Estimated by a model fitted to DFT

m-HfO2, C_i-K_i complex by ML-predicted HSE06 (remark: shallow levels aren't counted) -> transition level above valence band (+2/+1) 2.79 eV